Rough figures, taken from calculations and perturbed at random.

For a substitutional Nb impurity at the Zr site adjacent to a substitutional F impurity at the O site (Nb_{Zr}–F_{O}) in baddeleyite (ZrO2), approximate r²SCAN gives the double donor level (+1/+2) above Ev as 2.60 eV.
Checked the approximate HSE06 transition level (0/+2) above Ev for P on Si's site next to P on Si's site in β-Si3N4 (P63/m) and got about 2.8 eV.
Next is a substitutional Sn dopant adjacent to a substitutional Mg dopant (Sn_{C}–Mg_{C}) in diamond (C), where approximate r²SCAN puts the double acceptor level (-2/-1) above Ev at about 5.2 eV.
Approximate HSE06 | a substitutional Ta impurity at the Hf site adjacent to a substitutional F impurity at the O site (Ta_{Hf}–F_{O}) in ordered Hf0.5Zr0.5O2 (Pc, chemically ordered alloy) (remark: F_O–Ta_Hf(-6) may not be converged; some electrons of F_O–Ta_Hf(-6) may be the host's own) | transition level (-6/-2) above Ev | about 4.83 eV
